{"formula": "R-3m KPrTe2(0001) on Pbam PbZrO3(011)", "xc": "ML-r2SCAN+rVV10", "interface dipole [eV]": -1.92}
{"formula": "rock-salt ThP(100)/cubic ZnS(110)", "xc": "ML-r2SCAN+rVV10", "interface dipole [eV]": -1.50}
{"formula": "orthorhombic CaBr2(010)/TeO2(100) (P42/mbc)", "xc": "ML-r2SCAN+rVV10", "interface dipole [eV]": 1.15}
{"formula": "orthorhombic InBr(010)/spinel ZnRh2O4(100)", "xc": "ML-r2SCAN+rVV10", "interface dipole [eV]": -1.12}
{"formula": "hexagonal SrIn2P2(10-10)/hexagonal MoTe2(0001)", "xc": "ML-r2SCAN+rVV10", "interface dipole [eV]": -0.62}
{"formula": "rhombohedral Ni3Se2(01-12)/monoclinic Zn3Mo2O9(001)", "xc": "ML-r2SCAN+rVV10", "interface dipole [eV]": -0.22}
{"formula": "cubic KNiF3(100)/cubic SrTiO3(100)", "xc": "ML-r2SCAN+rVV10", "interface dipole [eV]": 0.31}
{"formula": "Fm-3m NaI(110) on P42/mnm TiO2(100)", "xc": "ML-r2SCAN+rVV10", "interface dipole [eV]": -0.57}
{"formula": "P-43m Cu3TaSe4(110) on I-42d CuInSe2(101)", "xc": "ML-r2SCAN+rVV10", "interface dipole [eV]": -0.29}
{"formula": "cubic La2O3(110)/trigonal SrMg2Sb2(0001)", "xc": "ML-r2SCAN+rVV10", "interface dipole [eV]": -2.28}
{"formula": "I4/mmm OsAl2(001) on Fm-3m LiH(100)", "xc": "ML-r2SCAN+rVV10", "interface dipole [eV]": 1.23}
{"formula": "tetragonal AlGaAs2(100) [zincblende (110)]/rhombohedral Ba3As2O8(01-12)", "xc": "ML-r2SCAN+rVV10", "interface dipole [eV]": 2.06}
{"formula": "orthorhombic ZrSi(111)/tetragonal SnF4(001)", "xc": "ML-r2SCAN+rVV10", "interface dipole [eV]": -2.80}
{"formula": "Fm-3m NaF(100) on R-3c GaF3(0001)", "xc": "ML-r2SCAN+rVV10", "interface dipole [eV]": -1.94}
{"formula": "monoclinic Nb2O5(100)/orthorhombic Si2N2O(100), lattice match 2", "xc": "ML-r2SCAN+rVV10", "interface dipole [eV]": -3.14}
{"formula": "C2/m Ni3Sn4(100) on Pnma Ca2SiO4(100)", "xc": "ML-r2SCAN+rVV10", "interface dipole [eV]": 2.51}